Estimates, from a fitted model

Columns: ML-estimated mean atomic volume [Å³ per atom]; ML-estimated room-temperature thermal conductivity [W/(m K)]
La0.05Y1.95In (space group Pnma) is 29, 3.44
IO$_4$Tl is 16.1, 1.10
Br$_2$Mg$_2$O$_4$SiZn is 16.9, 2.54
GePdS$_4$Zr is 21, 1.72
AlHO$_9$Rb$_2$Si$_3$ is 14.6, 1.71
monoclinic Ba$_3$F$_5$H$_5$N$_2$O$_2$P$_2$ (space group P2$_1$) is 13.7, 1.06
Ho$_3$Sb$_5$Ti is 25, 10.5
Mn2Ba(OH)6 is 10.1, 2.03
Cr$_{0.2}$Ga$_{0.05}$BS$_2$ is 20, 3.43
triclinic C$_8$PdH$_4$Cl$_{12}$O$_6$ (space group P$\bar{1}$) is 18.1, 1.63
TiPH5O7 is 9.6, 1.76
K2NaMo3Se12F3 is 25, 0.88
As$_2$I$_3$Pd$_4$ is 24, 6.4
cubic InNi$_4$Pr (space group F$\bar{4}$3m) is 15.1, 15.5
Rh$_2$Zn$_{10.2}$Ga$_{0.8}$ is 14.4, 25.2
CsNbP$_2$Se$_7$ is 29, 0.80